These calculated values have been blurred a little, so none is exact

* 4H-SiC, S_C-V_Si complex: approximate HSE06 (remark: S_C–v_Si can rearrange into a lower defect; v_Si can rearrange into a lower defect) binding energy (positive if they attract) (S_C(+2) + v_Si(-1) → S_C–v_Si(+1)) 3.4 eV
* polar orthorhombic HfO2, complex of lanthanum substituting for hafnium and substitutional lanthanum on the hafnium sublattice: approximate HSE06 stabilization energy of the pair in La_Hf(-1) + La_Hf(-1) → La_Hf–La_Hf(-2) 0.09 eV